1. CuCrTeO6 (space group P42nm): ML-r²SCAN+U ħω_p (max) 0.89 eV